Rb2PtAs2S6 (P-3, No. 147) / ML-DFT-HSE06 / predicted band gap 1.80 eV